Values estimated by a neural network for real and hypothetical materials

ML-r²SCAN+rVV10 predicts that amorphous Zn–In–Hf–Sn–O (17.1 at.% Zn, 15.8 at.% In, 6.7 at.% Hf, 2.1 at.% Sn and 58.3 at.% O) (remark: a learned potential made the glass) has a ρ of 7.0 g/cm³.
ML-r²SCAN+rVV10 gives amorphous Al–Si–B–O–N (32.2 at.% Al, 8 at.% Si, 2.1 at.% B, 38.1 at.% O and 19.6 at.% N) (remark: a learned potential made the glass) a ρ of 3.0 g/cm³.
ML-r²SCAN+rVV10 gives amorphous Mg–La–Si–O (24.9 at.% Mg, 12.2 at.% La, 6.6 at.% Si and 56.3 at.% O) (remark: a learned potential made the glass) a ρ of 4.2 g/cm³.
ML-r2SCAN predicts that amorphous Fe52Ni28Ti20 (remark: a learned potential made the glass) has a ρ of 7.3 g/cm³.
ML-r²SCAN+rVV10 gives amorphous Si–Ca–P–O (23.3 at.% Si, 10.6 at.% Ca, 2.6 at.% P and 63.6 at.% O) (remark: a learned potential made the glass) a ρ of 2.6 g/cm³.
ML-r²SCAN+rVV10 predicts that amorphous Si–Hf–O–N (23.5 at.% Si, 12.6 at.% Hf, 47.3 at.% O and 16.6 at.% N) (remark: a learned potential made the glass) has a ρ of 5.0 g/cm³.
ML-r²SCAN+rVV10 predicts that amorphous AsSbTeSe (atomic ratio As:Sb:Te:Se = 18:5:68:9) (remark: a learned potential made the glass) has a ρ of 5.5 g/cm³.
ML-r²SCAN+rVV10 predicts that amorphous Hf–Zr–Mg–O (23 at.% Hf, 8.2 at.% Zr, 3.1 at.% Mg and 65.6 at.% O) (remark: a learned potential made the glass) has a ρ of 8.2 g/cm³.
ML-r²SCAN+rVV10 predicts that amorphous AsSbSe (atomic ratio As:Sb:Se = 9:48:43) (remark: a learned potential made the glass) has a ρ of 5.5 g/cm³.
ML-r²SCAN+rVV10 predicts that amorphous Y–Hf–Ti–O (16.6 at.% Y, 12.3 at.% Hf, 7.2 at.% Ti and 63.9 at.% O) (remark: a learned potential made the glass) has a ρ of 6.5 g/cm³.
ML-r²SCAN+rVV10 gives amorphous GeTeS (atomic ratio Ge:Te:S = 43:34:23) (remark: a learned potential made the glass) a ρ of 4.7 g/cm³.
ML-r²SCAN+rVV10 predicts that amorphous Si44Al28B19Ba9 oxynitride with 48% N (remark: a learned potential made the glass) has a ρ of 3.1 g/cm³.
ML-r2SCAN predicts that amorphous Co79Ti16P5 (remark: a learned potential made the glass) has a ρ of 7.9 g/cm³.
ML-r2SCAN predicts that amorphous CoHfCrB (atomic ratio Co:Hf:Cr:B = 67:13:3:17) (remark: a learned potential made the glass) has a ρ of 9.8 g/cm³.
ML-r2SCAN gives amorphous ZrMoSi (atomic ratio Zr:Mo:Si = 62:31:7) (remark: a learned potential made the glass) a ρ of 7.3 g/cm³.
ML-r²SCAN+rVV10 predicts that amorphous Ti–Al–Pb–Bi–O (12.9 at.% Ti, 9.4 at.% Al, 9 at.% Pb, 7.8 at.% Bi and 60.8 at.% O) (remark: a learned potential made the glass) has a ρ of 6.1 g/cm³.
ML-r²SCAN+rVV10 predicts that amorphous Hf–B–Ba–O (29.4 at.% Hf, 2.8 at.% B, 2.4 at.% Ba and 65.4 at.% O) (remark: a learned potential made the glass) has a ρ of 8.7 g/cm³.
ML-r²SCAN+rVV10 predicts that amorphous Ge41Te48Se11 (remark: a learned potential made the glass) has a ρ of 5.3 g/cm³.
ML-r²SCAN+rVV10 predicts that amorphous La–Mg–O–N (34.1 at.% La, 10.8 at.% Mg, 41.3 at.% O and 13.8 at.% N) (remark: a learned potential made the glass) has a ρ of 5.7 g/cm³.
ML-r²SCAN+rVV10 predicts that amorphous Zn56In24Se20 oxide (remark: a learned potential made the glass) has a ρ of 5.7 g/cm³.
ML-r²SCAN+rVV10 gives amorphous PbZrAs (atomic ratio Pb:Zr:As = 62:14:24) (remark: a learned potential made the glass) a ρ of 8.2 g/cm³.
ML-r2SCAN predicts that amorphous NiLa (atomic ratio Ni:La = 82:18) (remark: a learned potential made the glass) has a ρ of 8.3 g/cm³.
ML-r²SCAN+rVV10 gives amorphous Sn77Ga18Hf5 oxide (remark: a learned potential made the glass) a ρ of 6.6 g/cm³.
ML-r2SCAN gives amorphous Zr48Hf43Fe9 (remark: a learned potential made the glass) a ρ of 9.9 g/cm³.
ML-r²SCAN+rVV10 predicts that amorphous GeTeSe (atomic ratio Ge:Te:Se = 9:39:52) (remark: a learned potential made the glass) has a ρ of 4.9 g/cm³.
ML-r²SCAN+rVV10 predicts that amorphous Hf52La34Al14 oxide (remark: a learned potential made the glass) has a ρ of 7.5 g/cm³.
ML-r²SCAN+rVV10 predicts that amorphous Al–Hf–La–O (31.8 at.% Al, 3.9 at.% Hf, 3.5 at.% La and 60.8 at.% O) (remark: a learned potential made the glass) has a ρ of 4.3 g/cm³.
ML-r²SCAN+rVV10 gives amorphous GaInTeS (atomic ratio Ga:In:Te:S = 46:22:18:14) (remark: a learned potential made the glass) a ρ of 5.5 g/cm³.
ML-r2SCAN predicts that a-P-B-Ni (11 at.% B and 8 at.% Ni, balance P) (remark: a learned potential made the glass) has a ρ of 3.4 g/cm³.
ML-r²SCAN+rVV10 predicts that amorphous Si–Nb–Ti–Al–O (17.8 at.% Si, 6.6 at.% Nb, 4.6 at.% Ti, 3.9 at.% Al and 67.1 at.% O) (remark: a learned potential made the glass) has a ρ of 2.9 g/cm³.
ML-r²SCAN+rVV10 gives amorphous Zn–La–O (33.6 at.% Zn, 13.1 at.% La and 53.3 at.% O) (remark: a learned potential made the glass) a ρ of 5.9 g/cm³.
ML-r²SCAN+rVV10 predicts that amorphous Bi60Nb17Sc13Ta10 oxide (remark: a learned potential made the glass) has a ρ of 7.4 g/cm³.